Al2Ge2As5Rh10Au5 [C2/m, no. 12], (20-1) face / ML-RPBE / E_vac − E_F 4.69 eV